Machine-learning estimates, not calculations

According to ML-estimated r²SCAN+rVV10, I4/mcm Ta2B(101) on Cmcm YGe3(010) has a work of separation of 4.01 J/m².
At the ML-estimated r²SCAN+rVV10 level, ZrO2(210) [Pca2_1] deposited on Zn2PN3(100) [Cmc2_1] shows a work of separation of 1.84 J/m².
At the ML-estimated r²SCAN+rVV10 level, Pbcn BiVO4(010) on P42/nmc HfO2(001) shows a work of separation of 1.5 J/m².
At the ML-estimated r²SCAN+rVV10 level, YIr2(111) [Fd-3m] deposited on TiRu(110) [Pm-3m] shows a work of separation of 3.76 J/m².